ML-r²SCAN predicts that a (001)-oriented surface of Ta2Ga9Ca8CsSi6TeO42 (P1, no. 1) has a surface energy per unit area of 0.9 J/m2.